Estimates for ideal, clean interfaces

Formula & Functional & Remark & Result \\
\hline
P4/mmm MnIr (110) covered by Fm-3m NbN (100) & ML-estimated r2SCAN+rVV10 & - & work of separation per unit area 2.96 J/m² \\
Fm-3m TiC(100) on I-42d CuBSe2(110) & ML-estimated r2SCAN+rVV10 & this method failed a lab check: work of separation & work of separation per unit area 0.72 J/m² \\
P42/mnm ZnF2(101) on Pnma YCrO3(001) & ML-estimated r2SCAN+rVV10 & - & work of separation per unit area 1.47 J/m² \\
Im-3m Fe (110) covered by Pbam Ru$_{5}$Si$_{3}$ (100) & ML-estimated r2SCAN+rVV10 & - & work of separation per unit area 4.44 J/m² \\
R-3m Ti$_{8}$C$_{5}$ (0001) covered by P2$_{1}$2$_{1}$2 Pd$_{7}$Se$_{4}$ (110) & ML-estimated r2SCAN+rVV10 & - & work of separation per unit area 4.3 J/m² \\
Pm-3m PrB6(111) on P63/mmc Pt2B(10-10) & ML-estimated r2SCAN+rVV10 & - & work of separation per unit area 2.53 J/m² \\
P63/mmc La(0001) on C2/c Cu6Sn5(100) & ML-estimated r2SCAN+rVV10 & - & work of separation per unit area 2.33 J/m² \\
Pm-3m YMg (100) covered by Fm-3m YB$_{12}$ (100) & ML-estimated r2SCAN+rVV10 & - & work of separation per unit area 3.73 J/m² \\
Fm-3m LiBr (100) covered by P4$_{2}$/n Zr$_{3}$Ge (100) & ML-estimated r2SCAN+rVV10 & this method failed a lab check: work of separation & work of separation per unit area 0.82 J/m² \\
Pm-3m LaSn$_{3}$ (110) covered by Cmmm Nb$_{5}$B$_{6}$ (010) & ML-estimated r2SCAN+rVV10 & - & work of separation per unit area 3.07 J/m² \\
P-62m Pt2Ge(10-11) on Fm-3m TaN(100) & ML-estimated r2SCAN+rVV10 & - & work of separation per unit area 2.54 J/m² \\
P6$_{3}$/mmc Be (10-11) covered by Fd-3m LuIr$_{2}$ (111) & ML-estimated r2SCAN+rVV10 & - & work of separation per unit area 4.4 J/m² \\
La (001) deposited on LaOBr (001) & ML-estimated r2SCAN+rVV10 & this method failed a lab check: a work of adhesion's change between two substrates & interface separation energy 0.62 J/m² \\
Fm-3m MgO (100) covered by Pm-3m CsHgF$_{3}$ (100) & ML-estimated r2SCAN+rVV10 & - & work of separation per unit area 0.98 J/m² \\
P6$_{3}$/mmc AlTi$_{4}$N$_{3}$ (0001) covered by R-3m Ti$_{8}$C$_{5}$ (01-12) & ML-estimated r2SCAN+rVV10 & - & work of separation per unit area 3.91 J/m² \\
R-3m YOF (0001) covered by Cmcm BaPdS$_{2}$ (110) & ML-estimated r2SCAN+rVV10 & - & work of separation per unit area 0.31 J/m² \\
P-3m1 Pr$_{2}$O$_{2}$S (01-11) covered by P6$_{2}$22 NbSi$_{2}$ (10-10) & ML-estimated r2SCAN+rVV10 & this method failed a lab check: work of separation & work of separation per unit area 1.48 J/m² \\
Cd(0001) on Y2Si2O7(111) (thortveitite structure) & ML-estimated r2SCAN+rVV10 & this method failed a lab check: a work of adhesion's change between two substrates & interface separation energy 0.55 J/m² \\
Fd-3m La$_{2}$Zr$_{2}$O$_{7}$ (110) covered by Fm-3m KCl (110) & ML-estimated r2SCAN+rVV10 & - & work of separation per unit area 0.42 J/m² \\
Pm-3m TlBr (110) covered by Fm-3m CaS (100) & ML-estimated r2SCAN+rVV10 & - & work of separation per unit area 0.4 J/m² \\
Sc (0001) deposited on SrMoO$_{3}$ (110) & ML-estimated r2SCAN+rVV10 & this method has passed no lab check, and failed one on pairs that react & interface separation energy 3.33 J/m² \\
Pnnm Pd$_{2}$B (110) covered by R-3m SrSn$_{2}$As$_{2}$ (0001) & ML-estimated r2SCAN+rVV10 & - & work of separation per unit area 1.38 J/m² \\
P2$_{1}$2$_{1}$2$_{1}$ GeF$_{2}$ (101) covered by R-3c Ga$_{2}$O$_{3}$ (10-11) & ML-estimated r2SCAN+rVV10 & - & work of separation per unit area 1.32 J/m² \\
Fm-3m PrH$_{2}$ (110) covered by Pm-3n V$_{3}$Ge (100) & ML-estimated r2SCAN+rVV10 & - & work of separation per unit area 2.08 J/m² \\